Output of a DFT surrogate for possibly hypothetical materials (not first-principles results).

Compound, Symmetry, Case, Method, Remark, Result
YZn–germanium(001) interface, -, -, ML-r2SCAN with HSE06 band edges, this method failed a lab check, φ_Bn 0.27 eV
Rh₉Ga₆Zr₂Hf, "Imm2, No. 44", -, ML-r2SCAN meta-GGA, -, plasma frequency ω_p 3.23 eV
KBa₂₀Ti₄P₆Rh₃, "P2/m, No. 10", -, ML-r2SCAN+rVV10, -, formation enthalpy -0.59 eV atom⁻¹
Sn₂ZnMgAs₄, "I4̄, No. 82", -, ML-r2SCAN and r2SCAN+rVV10, -, static ε_r 13.9
pentavanadium trisilicide–gallium antimonide (110) interface, -, -, ML-r2SCAN with HSE06 band edges, this method failed a lab check, φ_Bn 0.29 eV
NbAg₃S₄, "P4̄3m, No. 215", Ag_Nb, ML-HSE06 hybrid DFT, further charges may be stable, ε(0/1−) − E_v 0.86 eV
aluminum(001)/osmium diboride (210), -, -, ML-r2SCAN+rVV10, this method failed a lab check, interfacial work of separation 2.84 J m⁻²
SrMg2Bi2, P-3m1, Cr on Mg's site, ML-r2SCAN+rVV10 with HSE06 band edges, further charges may be stable, ε(0/1−) − E_v 0.47 eV
Co₂P, "P4₂/nmc, No. 137", -, ML-vdW-DF3-opt2, -, estimated E_gap 0.00 eV
a-Al₀.₈Ga₀.₂O₁.₅/germanium, -, -, ML-r2SCAN with hybrid band edges, a learned potential made the glass; this method failed a lab check, ΔE_c (barrier for electrons) 2.05 eV
Bi₁₆Te₃, "R3̄m, No. 166", -, ML-r2SCAN+rVV10, -, formation enthalpy -0.06 eV atom⁻¹
a-ZrO₂/NbSn interface, -, -, ML-r2SCAN meta-GGA, a learned potential made the glass; this method failed a lab check, effective work function 4.29 eV